{"formula": "a-Al2O3/crystalline W3PbN4 interface", "xc": "ML-r²SCAN", "remark": "a learned potential made the glass; this method failed a lab check", "effective work function [eV]": 4.6}
{"formula": "Pt3Bi on amorphous HfO2 with 4.5 O/nm² between them", "xc": "ML-r²SCAN", "remark": "a learned potential made the glass; this method failed a lab check", "effective work function [eV]": 5.5}
{"formula": "a-HfO2/Pb3Si interface, with 2 O/nm² at the interface", "xc": "ML-r²SCAN", "remark": "a learned potential made the glass; this method failed a lab check", "effective work function [eV]": 4.4}
{"formula": "a-Al2O3/crystalline V3Ag interface", "xc": "ML-r²SCAN", "remark": "a learned potential made the glass; this method failed a lab check", "effective work function [eV]": 3.9}